Machine-learning estimates, not calculations

1. GaAs, arsenic-vacancy-assisted migration of arsenic-site chlorine, +3 charge state: estimated DFT-r2SCAN migration barrier 2.35 eV
2. Al<sub>2</sub>O<sub>3</sub> in No. 167, aluminum-vacancy-assisted migration of aluminum-site phosphorus, corundum, -1 charge state: ML-estimated DFT-r2SCAN migration barrier 2.69 eV
3. Cu2O in Pn-3m, Br migration by the interstitial mechanism, cuprite, charge +1: ML-predicted DFT-r2SCAN migration barrier 0.35 eV
4. SiC in No. 216, silicon-vacancy-assisted migration of silicon-site indium, 3C, -2 charge state: estimated DFT-r2SCAN migration barrier 3.94 eV
5. GaN, migration of the bromine interstitial, +3 charge state: ML-DFT-r2SCAN migration barrier 1.45 eV
6. WS<sub>2</sub> in No. 194, migration of the arsenic interstitial, bulk 2H, neutral: surrogate DFT-HSE06 migration barrier 0.95 eV
7. ZrO2 in P21/c, Mn migration by the interstitial mechanism, monoclinic, charge 0: surrogate DFT-r2SCAN migration barrier 2.45 eV
8. GaP in F-43m, Zr migration by the interstitial mechanism, zinc-blende, charge +4: ML-DFT-HSE06 migration barrier 2.4 eV
9. SrTiO3 in I4/mcm, Cl migration by the interstitial mechanism, tetragonal, charge +3: ML-estimated DFT-r2SCAN migration barrier 1.71 eV
10. TiO<sub>2</sub> in No. 136, migration of the palladium interstitial, rutile, +3 charge state: ML-predicted DFT-r2SCAN migration barrier 0.94 eV
11. W, tungsten-vacancy-assisted migration of tungsten-site calcium: ML-DFT-r2SCAN migration barrier 2.05 eV
12. ZnTe, zinc-vacancy-assisted migration of zinc-site iron, neutral: ML-estimated DFT-r2SCAN migration barrier 1.44 eV
13. La<sub>2</sub>O<sub>3</sub> in No. 164, lanthanum-vacancy-assisted migration of lanthanum-site tantalum, hexagonal, -2 charge state: surrogate DFT-r2SCAN migration barrier 2.04 eV
14. GeO2 in P42/mnm, Te migration by the vacancy mechanism, rutile, on O's site, paired with a vacancy of O, charge 0: estimated DFT-r2SCAN migration barrier 3.84 eV
15. CaF<sub>2</sub> in No. 225, calcium-vacancy-assisted migration of calcium-site copper, fluorite-type, -2 charge state: ML-estimated DFT-r2SCAN migration barrier 1.86 eV
16. Y<sub>3</sub>Al<sub>5</sub>O<sub>12</sub> in No. 230, oxygen-vacancy-assisted migration of oxygen-site carbon, garnet, -2 charge state: ML-predicted DFT-r2SCAN migration barrier 3.58 eV